Rough figures, taken from calculations and perturbed at random

crystal & case & theory & charge-conserving binding energy for N_O(+3) + Sr_Hf(-1) → N_O–Sr_Hf(+2) [eV] \\
\hline
polar orthorhombic HfO2 & complex of nitrogen substituting for oxygen and substitutional strontium on the hafnium sublattice & approximate HSE06 & 1.53 \\